* a-LaSiTaON (21.1 at.% La, 12.8 at.% Si, 3.8 at.% Ta, 53.6 at.% O and 8.7 at.% N): ML-r2SCAN (remark: a learned potential made the glass) predicted electronic gap counting tail states 3.53 eV
* orthorhombic NbCu$_2$KSe$_4$ in Ama2, Fe on the Cu site: ML-HSE06 (remark: further charges may be stable) (+/0) defect level above the top of the valence band 0.65 eV
* rhombohedral C$_9$H$_{27}$Cu$_3$Sn in R32: ML-r2SCAN+rVV10 conduction-band effective mass 0.90 mₑ
* monoclinic CuLaCaTe$_3$ in P2: ML-HSEsol E$_f$ -1.41 eV atom⁻¹